Au7P2Sn2Sr [C2/m] | ML-r²SCAN | interband contribution to ε2 at 2 eV 18